Machine-learning estimates for possibly hypothetical materials (not calculations).

At the ML-hybrid DFT (HSE06) level, ScCr2YS6 in No. 146 shows a predicted electronic band gap of 1.91 eV.
At the ML-DFT (r2SCAN) level, amorphous Al47Si46Sr7 oxide (remark: a learned potential made the glass) shows a formation energy E_f of -3.05 eV per atom.
According to ML-DFT (r2SCAN), a K2CaSb(011) slab in No. 57 has a work function of 2.08 eV.
According to ML-r2SCAN+rVV10 with HSE06 band edges, Ag(111) in contact with orthorhombic perovskite-type NaTaO3(001) has an n-type SBH of 0.27 eV.
At the ML-r2SCAN with HSE06's shift level, glassy Ge24Te14S62 (remark: a learned potential made the glass; this method failed a lab check) shows a predicted Tauc gap of 1.70 eV.
At the ML model of a dielectric-dependent hybrid + SOC level, the BiGaO3/BaZrO3 heterojunction on BiInO3(001) (remark: this method failed a lab check) shows a valence band discontinuity ΔE_v (positive if higher in BiGaO3) of 1.08 eV.
At the ML-r2SCAN on a learned potential's paths level, migration of the Zr vacancy in ordered Hf2.5Zr2.5P3 in No. 216 (path: the easiest) shows a migration barrier of 2.42 eV.
According to ML-r2SCAN+rVV10 with HSE06 band edges, Cmcm LaRh(010) on F-43m ZnS(100) (remark: this method failed a lab check) has an n-type SBH of 1.26 eV.
At the ML-r2SCAN+rVV10 level, double-layer MgPb2Se6 (remark: this method failed a lab check) shows a work of separation W_sep of 0.357 J m⁻².
According to ML-r2SCAN+rVV10 with HSE06 band edges, Pm-3m ZrRu(110) on Ibam SiS2(010) (remark: this method failed a lab check) has an n-type SBH of 1.73 eV.
According to ML-DFT (r2SCAN), Ti7Bi16S2O36 in No. 2 has a shear modulus of 37.5 GPa.
According to ML-DFT (PBEsol), LiNbO3 in No. 148 has a bulk modulus K of 88 GPa.